Surrogate-model predictions for known or invented materials (not first-principles results)

cubic P3BiTe3 [P2_13] / ML-r2SCAN / high-frequency dielectric constant ε∞ (r2SCAN) 16.1
rhombohedral Na2OsBr6 [R-3] / ML-r²SCAN+rVV10 / elastic shear modulus 7.5 GPa
Pt6Si5(001) [P2_1/m]/hafnium oxide (101) [P4_2/nmc] interface / ML-r²SCAN+rVV10 with HSE06 band edges (remark: this method failed a lab check) / Schottky barrier to the conduction band 2.35 eV
Np2PSe2 [R-3m], (0001) surface / an ML model of the study of adsorption in HSE06 (starting from r²SCAN's structures) / OH adsorption energy (HSE06) 1.29 eV
Pa-3 PtP2(110) on I-42d CuGaTe2(110) / ML-r²SCAN+rVV10 (remark: this method failed a lab check) / separation work 1.39 J/m2
nickel monoaluminide (110)/TiO2-terminated barium titanate (001) / ML-r²SCAN+rVV10 with HSE06 band edges / Schottky barrier to the conduction band -0.04 eV
tetragonal Zn3BeSe4 [I-42m], hydrogen in an interstitial position, in the growth regime where the defect forms most readily / ML-r²SCAN with HSE06 band edges (remark: further charges may be stable) / E_form (EF at midgap) 2.28 eV
monoclinic Be2Sn2As3P [C2], antimony replacing tin / ML-HSE06 (remark: further charges may be stable) / (0/-1) thermodynamic transition level above the valence band edge 1.35 eV
junction between lead metastannate and silver antimonate grown on LaAl0.75Ga0.25O3(001) / an ML model of a dielectric-dependent hybrid + SOC (remark: this method failed a lab check) / CBO (AgSbO3 − PbSnO3) -2.07 eV
monoclinic SnIrPt2Au4 [P2_1/m] / ML-r2SCAN / free-carrier plasma frequency 4.56 eV
Tl2(OH)Br [Cmcm] / ML-GW (G₀W₀@r²SCAN) / predicted bandgap energy 3.13 eV
ZnAl [P4/mmm], neutral Zn vacancy, Zn-rich / ML-r2SCAN / E_f 0.25 eV
hafnium dodecaboride (110) [Fm-3m]/barium zirconate (110) [Pm-3m] interface / ML-r²SCAN+rVV10 (remark: this method failed a lab check) / separation work 2.48 J/m2
glassy ZrBiTiOx (Zr:Bi:Ti = 56:26:18) / ML-r2SCAN (remark: a learned potential made the glass) / ε(0) 25.6
orthorhombic SrAlSb [Pnma] / ML-r²SCAN+rVV10 / ΔEf -0.72 eV/atom
Nb3Si4Ge2O12 [C2], (40-1) surface, from the bulk band edges / ML-r²SCAN+U / ionization energy 5.11 eV